Estimated by a model fitted to DFT

formula & space group & system & theory & result \\
\hline
bixbyite In2O3 & - & first-neighbour pair formed by an interstitial N atom and W at a site normally held by In & surrogate HSE06 & E_B (neutral) 2.62 eV \\
β-Ga2O3 & C2/m & interstitial N immediately neighbouring one Al atom in place of a host Ga atom & estimated HSE06 & complex binding energy, Al_Ga(0) + N_i(-1) → Al_Ga–N_i(-1) 0.14 eV \\
zinc-blende GaAs & - & single Cd atom replacing Ga as a nearest neighbour of Fe occupying one Ga site & ML-HSE06 & energy lowering upon pairing, Cd_Ga(-1) + Fe_Ga(0) + h⁺ → Cd_Ga–Fe_Ga(0) 0.21 eV \\
silicon & - & Pd substituting for Si beside substitutional In on the Si sublattice & ML-predicted HSE06 & binding energy associated with In_Si(-1) + Pd_Si(0) → In_Si–Pd_Si(-1) 0.59 eV \\
monoclinic ZrO2 & - & Mg_Zr-Sn_Zr complex & ML-HSE06 & binding energy (positive if they attract) (Mg_Zr(-2) + Sn_Zr(0) → Mg_Zr–Sn_Zr(-2)) 0.12 eV \\
rock-salt MgO & - & complex of N replacing an O atom and Zr at a Mg site & ML-predicted HSE06 & binding energy (positive if they attract) (Fermi level at mid-gap) 1.9 eV \\
bixbyite Sc2O3 & - & F_O-Na_i pair & surrogate HSE06 & binding energy (positive if they attract) (Fermi level at the conduction band's bottom) 0.51 eV \\
alpha-Al2O3 & - & Mn replacing an Al atom paired with P replacing an O atom & surrogate HSE06 & fixed-charge binding energy for Mn_Al(0) + P_O(+1) → Mn_Al–P_O(+1) 1.69 eV \\
monoclinic HfO2 & P21/c & nearest-neighbor pair of a hydrogen atom at an interstitial site and selenium substituting for oxygen & ML-predicted HSE06 & reaction energy gain for Se_O(+6) + H_i(+1) → Se_O–H_i(+7) -1.01 eV \\
β-Si3N4 & - & 1NN complex of a single Si atom replacing N with one Zn atom in place of a host Si atom & surrogate HSE06 & binding energy (positive if they attract) (Si_N(+1) + Zn_Si(-2) → Si_N–Zn_Si(-1)) 1.76 eV \\
cubic BAs & - & first-neighbour pair formed by one K atom in an interstitial position and the Sr-on-B substitution & surrogate HSE06 & binding energy, neutral complex from neutral partners 1.96 eV \\
C-type Y2O3 & - & nearest-neighbour configuration of Hf at a site normally held by Y and C substituting for O & surrogate HSE06 & defect-pair binding energy for C_O(-2) + Hf_Y(+1) → C_O–Hf_Y(-1) 1.3 eV \\
zinc-blende InP & - & B_In-Mg_In pair & ML-predicted HSE06 & binding energy (positive if they attract) (B_In(0) + Mg_In(-1) → B_In–Mg_In(-1)) 0.02 eV \\
α-quartz SiO2 & P3221 & Ba_Si-Na_i pair & ML-HSE06 & charge-conserving binding energy for Ba_Si(-2) + Na_i(+1) → Ba_Si–Na_i(-1) 2.71 eV \\
α-quartz GeO2 & - & F replacing an O atom next to Te in place of one O atom & ML-estimated HSE06 & energy released by the reaction F_O(-1) + Te_O(0) → F_O–Te_O(-1) 1.14 eV \\
4H-SiC & - & C vacancy next to a Ni_i interstitial & ML-estimated HSE06 & binding energy of the neutral pair 2.18 eV \\
BN & F-43m & carbon in place of one boron atom next to indium replacing a boron atom & estimated HSE06 & binding energy with the Fermi level at mid-gap 0.29 eV \\
zinc-blende GaSb & - & C substituting for Sb directly beside Nb at a site normally held by Ga & ML-HSE06 & fixed-charge binding energy for C_Sb(-1) + Nb_Ga(0) → C_Sb–Nb_Ga(-1) 0.15 eV \\
InGaZnO4 & P2/m & B_Ga-Ba_In complex, an ordered alloy & ML-HSE06 & binding energy associated with B_Ga(0) + Ba_In(0) → B_Ga–Ba_In(0) 0.79 eV \\
diamond (C) & - & one Mg atom in place of a host C atom as a nearest neighbour of the N interstitial & ML-estimated HSE06 & binding energy for E_F pinned at the conduction band's bottom -0.61 eV \\
zinc-blende CdTe & - & Hf at a site normally held by Cd in the first coordination shell of substitutional P on the Te site & estimated HSE06 & charge-neutral pair binding energy 2.33 eV \\
wurtzite AlN & - & Sn occupying one Al site immediately neighbouring In substituting for Al & ML-estimated HSE06 & reaction energy gain for In_Al(0) + Sn_Al(-1) → In_Al–Sn_Al(-1) 0.12 eV \\
wurtzite GaN & P63mc & interstitial H beside Te replacing a N atom & ML-estimated HSE06 & binding energy (positive if they attract) (Te_N(+1) + H_i(-1) → Te_N–H_i(0)) 1.02 eV \\
wurtzite zinc(II) oxide & - & vanadium at an interstitial site neighboring a zinc vacancy defect & estimated HSE06 hybrid DFT & binding energy E$_b$ (positive = bound) for v$_{\mathrm{Zn}}^{-1}$ + vanadium$_{\mathrm{i}}^{+3}$ -> (v$_{\mathrm{Zn}}$-vanadium$_{\mathrm{i}}$)$^{+2}$ 4.15 eV \\